# Machine-learning estimates for possibly hypothetical materials

With ML-HSE06 hybrid DFT, we obtain for GaPoB6Cl13 (space group No. 123) an estimated direct gap Eg^dir of 3.6 eV. Calculations on Tl2Mo3O12 (space group No. 60) with ML-r2SCAN meta-GGA yield an estimated direct gap Eg^dir of 3.2 eV. Calculations on KLiTiF6 (space group No. 14) with ML-HSE06 hybrid DFT yield an estimated direct gap Eg^dir of 7.1 eV. Calculations on K3Nb3Tl4In6Ge4O32 (space group No. 12) with ML-r2SCAN meta-GGA yield an estimated direct gap Eg^dir of 2.0 eV. With ML-HSE06 hybrid DFT, we obtain for Bi4Ta3BrO16 (space group P1) an estimated direct gap Eg^dir of 2.9 eV. Calculations on RbHgRhBr6 (space group No. 149) with ML-HSE06 hybrid DFT yield an estimated direct gap Eg^dir of 3.0 eV. With ML-r²SCAN+U, we obtain for Ba2ZnSn2F14 (space group No. 15) an estimated direct gap Eg^dir of 5.5 eV. Calculations on Cs3Y4Cu6O4Br13 (space group No. 51) with ML-HSE06 hybrid DFT yield an estimated direct gap Eg^dir of 3.4 eV. With ML-r²SCAN+U, we obtain for ZnF6 (space group P-1) an estimated direct gap Eg^dir of 2.2 eV. Calculations on ZrTe2Cl2 (space group C2/m) with ML-HSE06+D3 yield an estimated direct gap Eg^dir of 1.0 eV. With ML-HSE06 hybrid DFT, we obtain for RbTlF2 (space group No. 26) an estimated direct gap Eg^dir of 4.1 eV. Calculations on Na2V3Cl2F6 (space group No. 112) with ML-HSE06 hybrid DFT yield an estimated direct gap Eg^dir of 3.7 eV. Calculations on Mg9Hf5Sn4N18 (space group No. 12) with ML-r²SCAN+rVV10 yield an estimated direct gap Eg^dir of 2.2 eV. Calculations on SnGe2S9 (space group No. 9) with ML-GW (G₀W₀@r²SCAN) yield an estimated direct gap Eg^dir of 3.1 eV. With ML-r²SCAN+rVV10, we obtain for Br2F (space group C2) an estimated direct gap Eg^dir of 1.9 eV. With ML-HSEsol, we obtain for NaBaInP2 (space group No. 14) an estimated direct gap Eg^dir of 1.7 eV. Calculations on ordered Cd0.5Mg0.5Se (space group No. 31) with ML-r2SCAN meta-GGA yield an estimated direct gap Eg^dir of 2.0 eV. With ML-r²SCAN+U, we obtain for Rb3PbZn2F9 (space group No. 164) an estimated direct gap Eg^dir of 5.1 eV. With ML-HSE06 hybrid DFT, we obtain for ScAl35N36 (space group No. 156) an estimated direct gap Eg^dir of 5.4 eV. Calculations on Ag2C2S5 (space group P1) with ML-r2SCAN meta-GGA yield an estimated direct gap Eg^dir of 2.0 eV. Calculations on Ca3Ti3AlP9N21 (space group No. 15) with ML-r2SCAN meta-GGA yield an estimated direct gap Eg^dir of 0.5 eV. Calculations on Cs(HNO3)2(NO3) (space group No. 1) with ML-HSE06 hybrid DFT yield an estimated direct gap Eg^dir of 5.2 eV. Calculations on Cs2WBr4Cl2 (space group No. 1) with ML-r²SCAN+U+rVV10 yield an estimated direct gap Eg^dir of 1.4 eV. Calculations on Mg4As2O9 (space group No. 165) with ML-HSE06 hybrid DFT yield an estimated direct gap Eg^dir of 5.4 eV. Calculations on ScBeAsS (space group P3m1) with ML-r²SCAN+rVV10 yield an estimated direct gap Eg^dir of 1.5 eV. With ML-HSE06 hybrid DFT, we obtain for B4Mo4O11 (space group No. 55) an estimated direct gap Eg^dir of 1.8 eV. With ML-r²SCAN+U, we obtain for La6ScInFe8O24 (space group No. 1) an estimated direct gap Eg^dir of 2.5 eV. With ML-HSE06 hybrid DFT, we obtain for Rb2NaErF6 (space group No. 225) (remark: 4f levels left out) an estimated direct gap Eg^dir of 8.9 eV. With ML-r²SCAN+rVV10, we obtain for Zn2(SO4)S (space group P2221) an estimated direct gap Eg^dir of 3.4 eV. Calculations on SrMo2O7 (space group No. 14) with ML-r²SCAN+U+rVV10 yield an estimated direct gap Eg^dir of 4.1 eV. Calculations on BaAuGaS3 (space group No. 43) with ML-r²SCAN+rVV10 yield an estimated direct gap Eg^dir of 2.4 eV. Calculations on C2H5O2N (glycine) (space group No. 4) with ML-r²SCAN+rVV10 yield an estimated direct gap Eg^dir of 5.6 eV.